Machine-learning estimates, not calculations

| compound | method | remark | work of separation [J/m²] |
|---|---|---|---|
| Al(001) on ZnF2(110) (rutile structure) | ML-r2SCAN+rVV10 | this method failed a lab check: a work of adhesion's change between two substrates | 0.64 |
| Fm-3m Ir2P(100) on Fm-3m Cu(111) | ML-r2SCAN+rVV10 | - | 4.06 |
| R-3m RbHoO2(10-14) on P-3m1 Ho2O2Se(0001) | ML-r2SCAN+rVV10 | - | 0.85 |
| cubic TiW(111) [bcc (111)]/cubic TiTc(111) | ML-r2SCAN+rVV10 | - | 7.94 |